# Properties predicted by machine learning for known or invented materials (not calculations)

formula & theory & remark & hole barrier from the first layer into the second [eV] \\
\hline
Zn0.625Mg0.375S0.6875Te0.3125/GaAs on Zn0.875Cd0.125Se(001) & ML-HSE06 + SOC & this method failed a lab check & -0.8 \\
InAs–In0.25Al0.75As0.875P0.125 heterointerface, (001) orientation, at the in-plane lattice constant of InP & ML-HSE06 + SOC & this method failed a lab check & 0.5 \\
Si0.90625Sn0.09375/GaAs on InAs0.4375P0.5625(110) & ML-HSE06 + SOC & this method failed a lab check & 0.1 \\
In0.3125Ga0.6875As/Al0.75Ga0.25As on GaAs(110) & ML-HSE06 + SOC & this method failed a lab check & 0.6 \\
Si1−xGex (x = 0.875)–AlAs heterointerface, (001) orientation, at the in-plane lattice constant of Si0.75Ge0.25 & ML-HSE06 + SOC & this method failed a lab check & 1.1 \\
InxAl1−xAs (x = 0.875)–GaAs heterointerface, (110) orientation, at the in-plane lattice constant of Hg0.1875Cd0.8125S & ML-HSE06 + SOC & this method failed a lab check & 0.0 \\
Ge/Hg0.125Zn0.125Mg0.75S on GaAs(110) & ML-HSE06 + SOC & this method failed a lab check & 2.5 \\
AlxGa1−xSb (x = 0.5625)–AlAs1−xSbx (x = 0.6875) heterointerface, (110) orientation, at the in-plane lattice constant of In0.277Al0.723As & ML-HSE06 + SOC & this method failed a lab check & 0.5 \\
Ge–In0.5625Al0.1875Ga0.25P heterointerface, (001) orientation, at the in-plane lattice constant of GaSb & ML-HSE06 + SOC & this method failed a lab check & 0.9 \\
In0.4375Al0.1875Ga0.375P–AlxGa1−xAs (x = 0.4375) heterointerface, (110) orientation, at the in-plane lattice constant of InAs & ML-HSE06 + SOC & this method failed a lab check & -0.2 \\
InP–AlxGa1−xAs (x = 0.4375) heterointerface, (110) orientation, at the in-plane lattice constant of GaAs0.8125P0.1875 & ML-HSE06 + SOC & this method failed a lab check & 0.0 \\
In0.25Ga0.75N/Al0.875Ga0.125N on Al0.125Ga0.875N(0001) & ML-HSE06 + SOC & this method failed a lab check & 0.8 \\
Al0.375Ga0.625As0.6875P0.3125–In0.25Ga0.75As0.6875Sb0.3125 heterointerface, (110) orientation, at the in-plane lattice constant of AlAs & ML-HSE06 + SOC & this method failed a lab check & -0.9 \\
In0.125Al0.75Ga0.125N–GaN heterointerface, (0001) orientation, at the in-plane lattice constant of Al0.25Ga0.75N & ML-HSE06 + SOC & this method failed a lab check & -0.4 \\
InAs1−xSbx (x = 0.0625)–AlSb heterointerface, (110) orientation, at the in-plane lattice constant of GaSb & ML-HSE06 + SOC & this method failed a lab check & -0.2 \\
Al0.75Ga0.25Sb/InSb on GaSb(001) & ML-HSE06 + SOC & this method failed a lab check & -0.6 \\